## Ni5SiO7 (C2/m)
ML-DFT (r2SCAN) results
elastic stiffness constant C33: 359 GPa

## CaIrPdSn (C2/m)
ML-DFT (r2SCAN) results
optical reflectivity R at 650 nm: 55 %

## Sc4Ag3Au2 (P-3m1)
ML-DFT (r2SCAN) results
resistivity–mean free path product along the worst axis: 22 ×10⁻¹⁶ Ω m²

## NaCoF6 (R-3m)
ML-DFT (r2SCAN) results
ΔHf (incl. SOC): -1.9 eV atom⁻¹

## Sr2Ga3PtAs4 (P-4m2)
ML-DFT (r2SCAN) results
elastic stiffness constant C13: 47 GPa

## Ho7Co5NiGe14 (P1)
ML-DFT (r2SCAN) results
free-carrier plasma energy without interband screening: 2.8 eV

## C6H14PdO8 (P21/c)
ML-r2SCAN+rVV10 shifted to the HSE06 gap results
long-wavelength birefringence: 0.10

## Be2ZnP2 (P3m1)
ML-DFT (r2SCAN) results
predicted change in band gap per unit volumetric strain: 1.3 eV